Values estimated by a neural network for real and hypothetical materials (not simulated directly):

Nb2AlC(0001) with a KCl(110) overlayer / ML-r2SCAN+rVV10 (remark: this method failed a lab check) / work per unit area to separate the interface into two free surfaces: 0.90 J/m2
(111)-oriented Ni3CdTe4 surface (P-43m) / ML-RPBE / DFT-RPBE adsorption energy E_ads of H: 0.15 eV
LiH2AsO4 (Pna21) / ML-r2SCAN / electronic dielectric permittivity εel (r2SCAN meta-GGA): 2.47
YTaO4 (C2/c) / ML-r2SCAN / estimated band gap: 4.68 eV